Properties predicted by machine learning for real and hypothetical materials (not calculations).

Y3VC2N2 (P63/mmc, no. 194); ML-r2SCAN; ΔEf: -1.13 eV per atom
Fe3Si (Pm-3n, no. 223), single Fe ↔ Si site swap, charge: 0; ML-r2SCAN; E_f (close antisite pair): 1.43 eV
Sc2O3 (Ia-3), Sc migration by the vacancy mechanism, charge: 3, path: the easiest; ML-r2SCAN on a learned potential's paths; diffusion energy barrier: 2.32 eV
non-crystalline Nb67Cu15N18 (at.%, 2.136 g/cm3); ML-r2SCAN (remark: a learned potential made the glass); low-frequency dielectric constant: 17.9
SrHfO3/KNbO3, pseudomorphic on LaScO3(001); an ML model of a dielectric-dependent hybrid+SOC (remark: this method failed a lab check); conduction band lineup (KNbO3 measured from SrHfO3): -3.00 eV
crystalline MoAlN2 on a-Al2O3; ML-r2SCAN (remark: a learned potential made the glass); rigid work of separation: 2.02 J/m²
Mg3TiNi2 (Fd-3m, no. 227); ML-r2SCAN; bare plasma frequency ωpl: 2.59 eV
I4/mmm In(101)/Pnma SrZrO3(010); ML-r2SCAN+rVV10 with HSE06 band edges (remark: this method failed a lab check); Ec − EF at the interface: 1.44 eV
Rb3RaSb4(PO4)8 (C2/m, no. 12); ML-PBEsol; bulk modulus B0: 41.4 GPa
In0.6875Ga0.3125As/In0.4375Al0.4375Ga0.125As0.8125Sb0.1875, pseudomorphic on InP(001); ML-HSE06+SOC (remark: this method failed a lab check); conduction band lineup (In0.4375Al0.4375Ga0.125As0.8125Sb0.1875 measured from In0.6875Ga0.3125As): 0.59 eV
amorphous Si46La39Zr15 oxynitride with 35% N; ML-r2SCAN (remark: a learned potential made the glass); low-frequency dielectric constant: 17.6
(100)-oriented Sc9Nb3AlGa3N2 surface (I-4m2, no. 119); ML-PBEsol; surface energy γ: 1.56 J/m²
a-Al0.9Si0.1O1.55/GaN heterojunction; ML-r2SCAN with hybrid band edges (remark: a learned potential made the glass; this method failed a lab check); conduction band lineup (Al0.9Si0.1O1.55 measured from GaN): 2.83 eV
Sc2Ni2In (Cmmm, no. 65); ML-r2SCAN; estimated band gap Eg: 0.00 eV
TaSn2–6H-SiC(000-1) interface; ML-r2SCAN with HSE06 band edges (remark: this method failed a lab check); Ec − EF at the interface: 1.66 eV
non-crystalline Si0.78Sc0.11Ti0.11O1.775N0.113; ML-HSE06 (remark: a learned potential made the glass); estimated bandgap energy with band tails included: 4.11 eV
(11-20)-oriented Sr2MgSn3 surface (R-3m, no. 166); ML-r2SCAN+rVV10; surface energy γ: 0.73 J/m²
In0.875Ga0.125As/GaAs0.5Sb0.5, pseudomorphic on GaSb(001); ML-HSE06+SOC (remark: this method failed a lab check); valence band lineup (In0.875Ga0.125As measured from GaAs0.5Sb0.5): -0.40 eV
Ca8SnN2 (C2/m, no. 12); ML-r2SCAN+rVV10; bare plasma frequency ωpl: 1.95 eV
K2MnTe2 (Ibam, no. 72); ML-r2SCAN+rVV10 (remark: without LO-TO splitting); highest Γ-point phonon frequency: 201 cm⁻¹
non-crystalline Si0.49Al0.28Sc0.18Ta0.05O1.638N0.105; ML-r2SCAN (remark: a learned potential made the glass); formation energy per atom (ΔEf): -2.97 eV per atom
HgTe/ZnS0.6875Te0.3125, pseudomorphic on GaAs(001); ML-HSE06+SOC (remark: this method failed a lab check); conduction band lineup (ZnS0.6875Te0.3125 measured from HgTe): 1.06 eV
TiO2 (C2/m, no. 12), fluorine incorporated on the oxygen sublattice, growth conditions most conducive to defect formation; ML-r2SCAN with HSE06 band edges (remark: further charges may be stable); defect formation energy at mid-gap: -1.46 eV
MgGaAuO4 (P4122, no. 91), gallium-on-oxygen antisite; an ML model of the study of a defect (r2SCAN, against HSE06's band edges, with one trapped carrier's self-interaction removed) (remark: further charges may be stable); defect formation energy (DFE) with EF at the center of the band gap, under defect-favoring growth conditions: 6.40 eV